Estimates, from a fitted model

ML-estimated highest phonon frequency [cm⁻¹]:
N3O8 | 1987
Hg2SiO4 | 960
La2Hf0.85Zr1.15O7 | 775
InAsWO7 | 1058
KAlHg2Se4 [I-4] | 382
TiPt3W2O11 | 856
Fe4O3 | 551
CuIrO4 [Cmmm] | 729